Surrogate-model predictions

We ran ML-estimated HSE06 on a defect pair of the Co interstitial and the H interstitial in A-type lanthanum sesquioxide and found that its E$_{bind}$ (neutral defects, > 0 is attractive) is 2.81 eV.
We ran ML-estimated HSE06 on a defect pair of an Ag substitutional and the Ni interstitial in elemental silicon-I and found that its E$_{bind}$ (Ag$_\text{Si}^{+}$ + Ni$_\text{i}^{0}$ -> (Ag$_\text{Si}$–Ni$_\text{i}$)$^{+}$, > 0 is attractive) is 0.84 eV.
We ran surrogate HSE06 on a defect pair of Si at the O position and an O vacancy defect in romarchite (tin(II) oxide) and found that its E$_{bind}$ (Fermi level in the middle of the gap, > 0 is attractive) is 0.81 eV.
We ran estimated HSE06 on Ti on Ge's site next to a vacancy of Ge in alpha-quartz GeO2 [P3121] and found that its E$_{bind}$ (neutral defects, > 0 is attractive) is 1.07 eV.
When a defect pair of C at the Ce position and La at the Ce position in ceria (ceric oxide) [Fm-3m, #225] is calculated with ML-predicted HSE06, the E$_{bind}$ (neutral defects, > 0 is attractive) is 1.15 eV.
We ran ML-predicted HSE06 on Al on Ga's site next to C on Ga's site in β-Ga2O3 [C2/m] and found that its E$_{bind}$ (Al$_\text{Ga}^{0}$ + C$_\text{Ga}^{2+}$ -> (Al$_\text{Ga}$–C$_\text{Ga}$)$^{2+}$, > 0 is attractive) is 0.06 eV.
When a defect pair of Cr at the Ge position and Hf at the Si position in zinc blende Si$_{0.5}$Ge$_{0.5}$ (an ordered alloy) is calculated with ML-estimated HSE06, the E$_{bind}$ (neutral defects, > 0 is attractive) is 0.33 eV.
We ran surrogate HSE06 on a defect pair of Li at the Ga position and Re at the Ga position in wurtzite gallium mononitride [P6$_{3}$mc, #186] and found that its E$_{bind}$ (Li$_\text{Ga}^{-}$ + Re$_\text{Ga}^{2+}$ -> (Li$_\text{Ga}$–Re$_\text{Ga}$)$^{+}$, > 0 is attractive) is 2.3 eV.
We ran estimated HSE06 on a defect pair of Sc at the Si position and the vanadium interstitial in 4H-carborundum and found that its E$_{bind}$ (Fermi level at the valence band maximum, > 0 is attractive) is 1.59 eV.
We ran estimated HSE06 on a defect pair of Be at the Hf position and an O self-interstitial in orthorhombic hafnium(IV) oxide [Pca2$_{1}$, #29] and found that its E$_{bind}$ (Be$_\text{Hf}^{2-}$ + O$_\text{i}^{2-}$ -> (Be$_\text{Hf}$–O$_\text{i}$)$^{4-}$, > 0 is attractive) is 0.05 eV.
When a defect pair of Fe at the Al position and Y at the Al position in wurtzite aluminium nitride is calculated with ML-predicted HSE06, the E$_{bind}$ (neutral defects, > 0 is attractive) is 0.09 eV.
When a defect pair of Ge at the Zr position and Mo at the Zr position in monoclinic zirconium(IV) oxide is calculated with surrogate HSE06, the E$_{bind}$ (Ge$_\text{Zr}^{0}$ + Mo$_\text{Zr}^{+}$ -> (Ge$_\text{Zr}$–Mo$_\text{Zr}$)$^{+}$, > 0 is attractive) is 0.22 eV.
We ran ML-estimated HSE06 on a defect pair of Y at the Ga position and the Mn interstitial in zinc blende gallium monoarsenide and found that its E$_{bind}$ (neutral defects, > 0 is attractive) is 0.18 eV.
We ran estimated HSE06 on F on O's site next to interstitial Cr in MgO [Fm-3m] and found that its E$_{bind}$ (F$_\text{O}^{+}$ + Cr$_\text{i}^{+}$ -> (F$_\text{O}$–Cr$_\text{i}$)$^{2+}$, > 0 is attractive) is -0.37 eV.
We ran ML-estimated HSE06 on Sc on Mo's site next to Se on S's site in 2H-MoS2 [P63/mmc] and found that its E$_{bind}$ (Sc$_\text{Mo}^{-}$ + Se$_\text{S}^{0}$ -> (Sc$_\text{Mo}$–Se$_\text{S}$)$^{-}$, > 0 is attractive) is 0.02 eV.
When Sr on Si's site next to interstitial Li in alpha-quartz SiO2 [P3221] is calculated with surrogate HSE06, the E$_{bind}$ (Sr$_\text{Si}^{+}$ + Li$_\text{i}^{+}$ -> (Sr$_\text{Si}$–Li$_\text{i}$)$^{2+}$, > 0 is attractive) is 0.3 eV.
When a defect pair of Br at the O position and the Ni interstitial in anatase titanium(IV) oxide [I4$_{1}$/amd, #141] is calculated with ML-predicted HSE06, the E$_{bind}$ (neutral defects, > 0 is attractive) is 0.09 eV.
When a defect pair of an O vacancy defect and the Cl interstitial in tetragonal hafnium(IV) silicate [I4$_{1}$/amd, #141] is calculated with ML-predicted HSE06, the E$_{bind}$ (Vac$_\text{O}^{2+}$ + Cl$_\text{i}^{0}$ -> (Vac$_\text{O}$–Cl$_\text{i}$)$^{2+}$, > 0 is attractive) is 2.07 eV.
We ran ML-predicted HSE06 on Ge on Sc's site next to Ge on Sc's site in cubic Sc2O3 [Ia-3] and found that its E$_{bind}$ (Ge$_\text{Sc}^{-}$ + Ge$_\text{Sc}^{-}$ -> (Ge$_\text{Sc}$–Ge$_\text{Sc}$)$^{2-}$, > 0 is attractive) is 0.16 eV.
When a defect pair of Ga at the Zn position and the H interstitial in zinc blende ZnSe is calculated with ML-predicted HSE06, the E$_{bind}$ (Ga$_\text{Zn}^{+}$ + H$_\text{i}^{+}$ -> (Ga$_\text{Zn}$–H$_\text{i}$)$^{2+}$, > 0 is attractive) is -0.3 eV.
When a defect pair of Ca at the Ga position and Fe at the In position in CuAu-type In$_{0.5}$Ga$_{0.5}$As (an ordered alloy) is calculated with surrogate HSE06, the E$_{bind}$ (neutral defects, > 0 is attractive) is 0.28 eV.
When a defect pair of Sb at the Zn position and a Zn vacancy defect in monoclinic indium gallium zinc oxide [P2/m, #10] (an ordered alloy) is calculated with estimated HSE06, the E$_{bind}$ (Sb$_\text{Zn}^{3+}$ + Vac$_\text{Zn}^{-}$ -> (Sb$_\text{Zn}$–Vac$_\text{Zn}$)$^{2+}$, > 0 is attractive) is 1.82 eV.
We ran ML-HSE06 on a defect pair of As at the Zr position and an O vacancy defect in monoclinic ordered Hf$_{0.5}$Zr$_{0.5}$O$_{2}$ [Pc, #7] (an ordered alloy) and found that its E$_{bind}$ (Fermi level at the host's own trapped hole's level, > 0 is attractive) is 0.6 eV.
When Be on Al's site next to a vacancy of Al in α-Al2O3 [R-3c] is calculated with ML-estimated HSE06, the E$_{bind}$ (Be$_\text{Al}^{-}$ + Vac$_\text{Al}^{2-}$ -> (Be$_\text{Al}$–Vac$_\text{Al}$)$^{3-}$, > 0 is attractive) is -0.13 eV.